Approximate values: calculated results with some random noise added.

Approximate r²SCAN+rVV10 with HSE06 band edges predicts the electron injection barrier for the Rh(111)/CaZrO3(001) interface to be 2.09 eV.
Estimated electron injection barrier for the TiSb2(110) (I4/mcm)/LaOF(001) (P4/nmm) interface (remark: this method failed a lab check: a barrier's change between two metals on one substrate) (approximate r²SCAN+rVV10 with HSE06 band edges): about 2.16 eV.
Next is Nb in contact with AlGaSb2(110) (remark: this method failed a lab check: a barrier's change between two contacts on one III–V crystal; this method failed a lab check: a barrier's change between two nitrides or other such compounds on Si or Ge), where approximate r²SCAN with HSE06 band edges puts the electron injection barrier at about 0.26 eV.
Method: approximate r²SCAN with HSE06 band edges; property: electron injection barrier; structure: RuZn3 in contact with InAs(001) (remark: this method failed its lab check); value: -0.57 eV.
Method: approximate r²SCAN with HSE06 band edges; property: electron injection barrier; structure: Zr3Si2 in contact with Si(001), with In segregation (remark: this method failed its lab check); value: 0.34 eV.
Applied to ZrSi in contact with Si(111), with Te segregation (remark: this method failed its lab check), approximate r²SCAN with HSE06 band edges gives the electron injection barrier as -0.02 eV.
The electron injection barrier for the Zr(0001)/LaScO3(010) interface, according to approximate r²SCAN+rVV10 with HSE06 band edges, is 1.90 eV.
For a system consisting of La5Si3 in contact with Si(111), with S segregation (remark: this method failed its lab check), the approximate r²SCAN with HSE06 band edges electron injection barrier is about 0.67 eV.
The entry for the PaAs(100) (Fm-3m)/InGaP2(001) (P-4m2) [zincblende (100)] interface (remark: this method failed a lab check: a barrier's change between two metals on one substrate) records the approximate r²SCAN+rVV10 with HSE06 band edges electron injection barrier as about 0.79 eV.
Applied to single-layer MoSe2 with an a-Al0.5Si0.5O1.27N0.32 overlayer (remark: a learned potential made the glass; this method failed its lab check), approximate r²SCAN with hybrid band edges gives the conduction-band offset ΔEc (insulator relative to the semiconductor) as 2.16 eV.
If you need the electron injection barrier for the Ru(0001)/SrHfO3(001) interface, approximate r²SCAN+rVV10 with HSE06 band edges gives about 2.27 eV.
The approximate r²SCAN with HSE06 band edges value of the electron injection barrier for ZrGe in contact with GaAs(001) (remark: this method failed its lab check) is 1.05 eV.
Estimated electron injection barrier for YZn3 in contact with Si(001) (remark: this method failed its lab check) (approximate r²SCAN with HSE06 band edges): about 0.24 eV.
The electron injection barrier for the V2AlC(0001) (P63/mmc)/SnO2(101) (P42/mnm) interface (remark: this method failed a lab check: a barrier's change between two metals on one substrate), according to approximate r²SCAN+rVV10 with HSE06 band edges, is about -0.32 eV.
Using approximate r²SCAN+rVV10 with HSE06 band edges, we find that the electron injection barrier for the V(110)/Mg-terminated KMgF3(001) interface is about 3.37 eV.
For reference, the approximate r²SCAN with HSE06 band edges electron injection barrier for Ta2AlC in contact with InGaP2(001) (remark: this method failed its lab check) is about 0.6 eV.
